Output of a DFT surrogate (not simulated directly):

According to ML-r2SCAN, amorphous Fe59Zr29B12 (remark: a learned potential made the glass; the modulus is about 15% above a fully relaxed glass's) has a Young's modulus of 114 GPa.
According to ML-HSE06, on the structure from r2SCAN+U+rVV10, Rb2MnCl4 (space group I4/mmm) has an ε∞ (HSE06) of 2.63.
At the ML-r2SCAN+rVV10 with HSE06 band edges level, the graphite/PdSe2 monolayer contact (remark: this method failed a lab check) shows a Schottky barrier Φn of 0.99 eV.
At the ML-r2SCAN level, MgPdO3(1 3 0) surface (space group Cmcm) shows a surface energy per unit area of 1.45 J/m².
According to ML-r2SCAN+rVV10 with HSE06 band edges, Zn(0001)/K-terminated KMgF3(001) has a Schottky barrier Φn of 4.86 eV.
According to ML-HSE06, MgBi5S8 (space group I-4m2) has an E_f of -0.43 eV atom⁻¹.
According to ML-r2SCAN, a stack with a mixed oxide of phosphorus (75%) and neodymium (25%) between amorphous SiO2 and amorphous HfO2 (remark: a learned potential made the glass; this method failed a lab check; the HfO2 is largely crystalline) has a change in threshold voltage of -0.495 V.
According to ML-r2SCAN+rVV10 with HSE06 band edges, F-43m NbRuSb(110) on F-43m AlP(110) has a valence band offset Ev(NbRuSb) − Ev(AlP) of 1.03 eV.